Read every value below as a machine-learned estimate of what the stated method would give, not as a calculation or measurement. Some random noise has been added.

Going by surrogate HSE06, the association energy (energy released on pairing, with all species neutral) for a defect pair in SiGe (F-43m) with one Pt atom in an interstitial position next to interstitial vanadium should be about 1.1 eV.
If you need the interstitial trapping energy (energy before capture minus energy after, neutral charge states throughout) for one Nb atom in an interstitial position trapped by a dopant-vacancy complex of composition NV in Ge (Fd-3m), surrogate HSE06 gives about 4.3 eV.
Next is the W_Si substitutional defect and S on the Si sublattice in adjacent positions in the silicon lattice (remark: all defects neutral), where surrogate HSE06 puts the pairwise binding energy at 2.2 eV.
Evaluating the binding energy (drop in energy from two distant neutral defects to one neutral pair) for N occupying one Ge site in the first coordination shell of one N atom in place of a host Ge atom in SiGe (F-43m) with surrogate HSE06 gives 1.1 eV.
The value we adopt for the surrogate HSE06 pair dissociation energy (energy needed to split the neutral pair into isolated neutral defects) of Cu at a site normally held by Si immediately neighbouring a single Ge vacancy in SiGe is 1.2 eV.
We report the surrogate HSE06 binding energy of the added interstitial for a single Pd interstitial attached to a vacancy whose nearest neighbours include four Mg in silicon (remark: all defects neutral) as 2.8 eV.
The surrogate HSE06 value of the total association energy (energy released when the vacancy and all dopants come together, all species neutral) for the Te3SV complex in germanium is about 8.98 eV.
If surrogate HSE06 is used for an interstitial Ni atom and a single N atom replacing Si on neighbouring sites in Si (Fd-3m), the resulting complex binding energy (sum of the two neutral formation energies minus that of the neutral pair) is 1.0 eV.
